Machine-learning estimates, not calculations

TmNiSb(110) with a HfPdSn(110) overlayer was studied in ML-estimated r²SCAN+rVV10, where its work of separation equals 3.58 J/m^2.
Within ML-estimated r²SCAN+rVV10, P63/mmc Mg(0001) on P63/mmc Zr2N2S(0001) (remark: this method failed a lab check: work of separation) is found to have a work of separation of 1.02 J/m^2.
Within ML-estimated r²SCAN+rVV10, AlInAs2(100) [zincblende (110)] with an YB6(110) overlayer (remark: this method failed a lab check: work of separation) is found to have a work of separation of 1.69 J/m^2.
Tc(0001) with a Cu(100) overlayer was studied in ML-estimated r²SCAN+rVV10, where its work of separation equals 3.92 J/m^2.
Im-3m Fe(110) on I-42d CuInTe2(103) was studied in ML-estimated r²SCAN+rVV10 (remark: this method failed a lab check: work of separation), where its work of separation equals 2.03 J/m^2.
Within ML-estimated r²SCAN+rVV10, Ba2Nb5O9(001) with an Au(100) overlayer is found to have a work of separation of 1.68 J/m^2.
Within ML-estimated r²SCAN+rVV10, NiCl2(0001) with a hexagonal YSi2(11-20) overlayer (remark: this method failed a lab check: work of separation) is found to have a work of separation of 0.33 J/m^2.
Within ML-estimated r²SCAN+rVV10, BaSnO3(100) with a BaHBr(001) overlayer is found to have a work of separation of 0.51 J/m^2.
Nb3S4(11-20) with a VNi3(001) overlayer was studied in ML-estimated r²SCAN+rVV10, where its work of separation equals 2.22 J/m^2.
Within ML-estimated r²SCAN+rVV10, Sr2NI(10-14) with a TiAl3(112) overlayer (remark: this method failed a lab check: work of separation) is found to have a work of separation of 0.85 J/m^2.
CrB(010) with a VIr3(110) overlayer was studied in ML-estimated r²SCAN+rVV10, where its work of separation equals 5.07 J/m^2.
Within ML-estimated r²SCAN+rVV10, BiOCl(001) with a ScGe2(010) overlayer (remark: this method failed a lab check: work of separation) is found to have a work of separation of 1.08 J/m^2.
Within ML-estimated r²SCAN+rVV10, SrZn2P2(0001) with a Ni2Si(001) overlayer (remark: this method failed a lab check: work of separation) is found to have a work of separation of 2 J/m^2.
YScO3(001) with a Mg2Si(110) overlayer was studied in ML-estimated r²SCAN+rVV10, where its work of separation equals 1.62 J/m^2.
Within ML-estimated r²SCAN+rVV10, Cmcm Hf3AlN(010) on P4/mmm TaRu(110) is found to have a work of separation of 4.92 J/m^2.
Within ML-estimated r²SCAN+rVV10, Mo(110) with a Ta5Si3(110) overlayer is found to have a work of separation of 5.27 J/m^2.
Within ML-estimated r²SCAN+rVV10, Bi(0001) on top of rock salt-structured CaO(001) (remark: this method failed a lab check: a work of adhesion's change between two substrates) is found to have a work of separation of 0.4 J/m^2.
BaMoO4(112) with a NbAs(001) overlayer was studied in ML-estimated r²SCAN+rVV10 (remark: this method failed a lab check: work of separation), where its work of separation equals 1.9 J/m^2.
Within ML-estimated r²SCAN+rVV10, cubic NbN(100) with a LaCu2(0001) overlayer is found to have a work of separation of 2.03 J/m^2.
Within ML-estimated r²SCAN+rVV10, RbF(100) with a RuB2(110) overlayer (remark: this method failed a lab check: work of separation) is found to have a work of separation of 0.69 J/m^2.
Within ML-estimated r²SCAN+rVV10, C2/c LiTa3O8(110) on Pnma Ca2Ge(011) is found to have a work of separation of 1.21 J/m^2.
YNiSb(100) with a TiO2(100) (P42/mnm) overlayer was studied in ML-estimated r²SCAN+rVV10, where its work of separation equals 1.55 J/m^2.
Within ML-estimated r²SCAN+rVV10, SrNb4O6(001) with a CoPt(100) overlayer is found to have a work of separation of 1.83 J/m^2.
FeGa3(111) with a ZrNi3(0001) overlayer was studied in ML-estimated r²SCAN+rVV10 (remark: this method failed a lab check: work of separation), where its work of separation equals 3.21 J/m^2.